Estimates for ideal, clean interfaces

ScB<sub>2</sub>(0001) (P6/mmm)/BaZnF<sub>4</sub>(010) (Cmc2<sub>1</sub>) interface by estimated r2SCAN+rVV10 (remark: this method failed a lab check: work of separation) → work of separation 0.72 J/m²
BiF<sub>3</sub>(010) (Pnma)/HfO<sub>2</sub>(11-1) (P2<sub>1</sub>/c) interface by estimated r2SCAN+rVV10 → work of separation 1.37 J/m²
Fm-3m Pb(100) on Fm-3m RbF(100) by estimated r2SCAN+rVV10 (remark: this method failed a lab check: work of separation) → work of separation 0.23 J/m²
InTe(100) (Fm-3m)/InAs(100) (F-43m) interface by estimated r2SCAN+rVV10 (remark: this method failed a lab check: work of separation) → work of separation 0.77 J/m²
NdCd(111) (Pm-3m)/LiPd(10-11) (P-6m2) interface by estimated r2SCAN+rVV10 → work of separation 2.19 J/m²
Ca(001) on Sc-ended ScB2(11−21) (aluminium diboride structure) by estimated r2SCAN+rVV10 (remark: this method has passed no lab check, and failed one on pairs that react) → work of separation 1.33 J/m²
HfSe<sub>2</sub>(0001) (P-3m1)/CdCl<sub>2</sub>(0001) (R-3m) interface by estimated r2SCAN+rVV10 → work of separation 0.22 J/m²
NiS(10-11) (R3m)/SrAg<sub>5</sub>(0001) (P6/mmm) interface by estimated r2SCAN+rVV10 → work of separation 1.89 J/m²
IrSi(010) (Pnma)/TiIr<sub>3</sub>(111) (Pm-3m) interface by estimated r2SCAN+rVV10 → work of separation 4.49 J/m²
PtSn<sub>2</sub>(110) (Fm-3m)/NdScO<sub>3</sub>(100) (Pnma) interface by estimated r2SCAN+rVV10 (remark: this method failed a lab check: work of separation) → work of separation 0.84 J/m²
P4/nmm CuMnAs(001) on Pm-3m HfRu(111) by estimated r2SCAN+rVV10 → work of separation 3.84 J/m²
Ag(111)/WO<sub>2</sub>(100) (tugarinovite structure) stack by estimated r2SCAN+rVV10 (remark: this method has passed no lab check, and failed one on pairs that react) → work of separation 1.12 J/m²